According to ML-r2SCAN+rVV10, a-ZrO2-TiO2-SiO2 (32 mol% TiO2 and 27 mol% SiO2, balance ZrO2) (remark: a learned potential made the glass) has a density of 4.08 g cm⁻³.